Calculated results with some random noise added

monoclinic HfO2, La in place of one Hf atom paired with an extra, interstitial Li atom by approximate HSE06 (remark: some electrons of La_Hf–Li_i(-2) may be the host's own; some electrons of Li_i(-1) may be the host's own) -> Fermi-level-dependent binding energy at the conduction band's bottom -0.33 eV
monoclinic ZrO2, La on Zr's site next to Ta on Zr's site by approximate HSE06 -> thermodynamic charge transition level (0/-1) from the valence band 4.72 eV
wurtzite GaN, nearest-neighbor pair of Li on the Ga site and Be on the Ga site by approximate HSE06 -> pair binding energy (Be_Ga(-1) + Li_Ga(-1) → Be_Ga–Li_Ga(-2)) 0.19 eV
InGaZnO4 (space group P2/m), F interstitial beside Hf replacing an In atom, an ordered alloy by approximate HSE06 (remark: Hf_In–F_i(+2) can rearrange into a lower defect; the host may rearrange around Hf_In–F_i(+1); Hf_In–F_i can rearrange into a lower defect) -> (+2/+1) level measured from the valence band maximum 0.11 eV
zinc-blende GaP, O on the P site next to Si replacing a Ga atom by approximate HSE06 (remark: O_P–Si_Ga(-2) has rearranged away from the named sites) -> stabilization energy of the pair in O_P(-1) + Si_Ga(+1) + 2 e⁻ → O_P–Si_Ga(-2) 1.38 eV
wurtzite AlN, scandium replacing an aluminum atom beside lithium replacing an aluminum atom by approximate HSE06 -> fixed-charge binding energy (q = -1) 0.03 eV
diamond cubic Si (space group Fd-3m), single Cl interstitial and C substituting for Si side by side by approximate HSE06 (remark: the host may rearrange around C_Si–Cl_i(0)) -> neutral-state association energy 0.46 eV
Cu2O (space group Pn-3m), Ni_i with charge +1, cuprite, unpaired electrons: 1 by approximate r2SCAN -> migration barrier (in all three dimensions) 0.01 eV
diamond, substitutional Ge on the C sublattice next to a S_C substitution by approximate HSE06 -> energy of the 0/-1 transition above the valence band top 4.93 eV
SiO2, Cu interstitial in charge state +1, α-quartz by approximate HSE06 -> energy barrier for diffusion (excluding formation) (along [0 0 1]) 0.38 eV
Hf0.5Zr0.5O2 in hafnia's polar orthorhombic form, with Hf and Zr in alternate (001) planes, Y occupying one Hf site adjacent to W on the Hf sublattice by approximate HSE06 (remark: some electrons of W_Hf–Y_Hf(-4) may be the host's own; some electrons of W_Hf–Y_Hf(-5) may be the host's own; W_Hf–Y_Hf(-5) may not be converged) -> energy of the -4/-5 transition above the valence band top 5.41 eV
CaF2, 0 state of Ti on the Ca site paired with a Ca vacancy, fluorite-type by approximate r2SCAN -> migration barrier (in all three dimensions) 1.07 eV